Surrogate-model predictions

crystal  symmetry  case  theory  remark  transition level above valence band (+2/+1) [eV]
monoclinic ZrO2  P21/c  vacancy of Zr next to interstitial Co  ML-predicted HSE06  shallow levels aren't counted  1.03